Compound	Symmetry	Theory	B/G
K₃Y₃Se₆S	R3̄m, rhombohedral	ML-r2SCAN+rVV10	1.64
Sr2Sn2Bi	P4/mbm	ML-r2SCAN+rVV10	2.23
La₄Mg₄Zn₃CdSiSn₃	Amm2, orthorhombic	ML-r2SCAN meta-GGA	1.49
Ru₁₄FePt	P4/mmm, tetragonal	ML-r2SCAN meta-GGA	1.70
BaGa₄Cu	Pmma, orthorhombic	ML-r2SCAN meta-GGA	1.96
Ca(SeCN)₂	C2/c, monoclinic	ML-r2SCAN meta-GGA	1.93
Na₂Pd₃Tl	R3̄m, rhombohedral	ML-r2SCAN meta-GGA	2.46
KBiMgSe3	P21/m	ML-r2SCAN+rVV10	1.83